Estimates, from a fitted model

Columns: ML-estimated E_g [eV]; ML-estimated characteristic Debye temperature [K]; ML-estimated volume per atom [Å³ per atom]
PdF₁.₉Br₀.₁: 2.8 253 13.86
LaFe₀.₂Mn₀.₈O₃: 1.2 427 12.11
Ta₂SiTe₄: 0.23 189 25.9
Cs₂SnCl₅.₄Br₀.₆ (Fm3̄m, No. 225): 4.1 131 31.4
Bi₂GePb₃Se₈: 0.51 166 27.6
SrPtN₁.₅Br₀.₅O₈: 2.8 261 14.14
Hf₀.₉₇Co₀.₀₃S₂: 2.0 230 22.1
MnMgSN₂: 1.6 419 13.85
Al₀.₇₁In₀.₂₉As₀.₇₅Sb₀.₂₅: 1.6 308 25.5
La₃PS₅Cl₂: 3.2 257 24.8
Nd3AlMnSe7 (P63): 1.8 232 24.6
YSc₂S₄I (P4/mmm, No. 123): 2.1 286 24.3
Pr₂NiOsO₆: 0.43 365 12.10
Zn₁.₆GaCo₀.₄CuSe₄: 1.8 263 22.2
Ca₃Co₂Cl₂O₅: 1.8 359 14.19
AgScTiS₄: 0.9 289 20.1
FeHgTe₆N₄Cl₄: 1.7 150 26.3
Ag₂Te₀.₉₄O₀.₀₆: 0.23 145 22.4
MnFe(InO₃)₂ (R3c, No. 161): 1.6 464 11.41
NaTaWO₆: 3.6 390 12.65
KGeAs: 0.9 257 27.4
NaVCO₅ (Pmn2₁, No. 31): 2.7 434 12.27
Li₁.₉₅Na₀.₀₅IrO₃: 0.33 409 9.19
Ca₀.₈Sr₀.₂F₂: 10.9 468 13.98
Ba₂CuI₂O₂: 1.9 173 26.2
Eu0.95Ba0.05Cd2Sb2: 0.50 180 29.8
LiTa₃.₂Nb₀.₈Sb₃O₁₂: 2.2 358 13.81
Cd₂BaTe₃: 1.9 157 34.2
Bi₃TmS₆ (Cmc2₁, No. 36): 1.1 206 24.6
NaEr2AsS7: 2.4 260 22.0
Br₃IPt: 1.1 118 30.8
MoH₄Cl₂O₄: 3.4 243 13.66